# Properties predicted by machine learning (not first-principles results)

[ML-TASK] Ag3HfF7 (space group Cm): estimated band-gap energy = 3.08 eV
[ML-r2SCAN+rVV10 with HSE06 band edges] SrO2(001) [I4/mmm]/Cu2CdSiSe4(010) [Pmn21]: E_v(film) - E_v(substrate) = -0.74 eV
[ML-r2SCAN] C8H13N2O5P (space group Pc): ε(0) = 4.11
[ML-HSE06 + spin-orbit coupling] Al0.375Ga0.625As0.6875P0.3125/AlxGa1−xAs (x = 0.6875), (110) orientation, at the in-plane lattice constant of GaAs (remark: this method failed a lab check): E_c(second layer) - E_c(first layer) = -0.06 eV